Neural-network predictions for materials that may not exist (not simulated directly):

With ML-r2SCAN+rVV10, we obtain for Fd-3m NdMg2(111) on I-42d CuGaS2(110) (remark: this method failed a lab check) a work of separation (WoS) of 2.06 J/m^2.